Estimates, from a fitted model

# ML-estimated bulk modulus [GPa]; ML-estimated total thermal conductivity [W m⁻¹ K⁻¹]; ML-estimated atomic volume Ω [Å³]; ML-estimated Debye temperature [K]; ML-estimated melting point [K]
Ba2Se11Sm6, 56, 1.0, 28.0, 224, 1839
Bi2Hg3, 36.5, 6.1, 28.1, 89.8, 438
Sr2CeVO6, 95, 1.9, 15.31, 368, 1951
Ag2ZnRbO2, 42.3, 1.2, 19.59, 195, 1014
Al6P, 81, 34, 18.20, 465, 966
Sr2Li9Al3F22, 65, 2.0, 10.69, 492, 1012
Sr2FeOsO6, 158, 3.8, 12.23, 407, 1903
In2MnTe2H7NCl2, 18.0, 0.9, 18.11, 178, 573
InNbTiC, 164, 26, 15.11, 460, 2120
InGe2HS6, 23.3, 1.4, 22.2, 229, 872
Co3Nb6O11, 192, 4.2, 11.48, 477, 1842
ordered Al0.75Ga0.25H3, 25.5, 5.8, 10.36, 524, 513
Ba2SmOsO6, 140, 2.6, 15.00, 376, 2301
Te7Mo3, 36.1, 11, 25.5, 193, 1346
BiYb, 56, 7.0, 30.9, 145, 1545
Sn2Co2DyC, 133, 10, 16.31, 316, 1450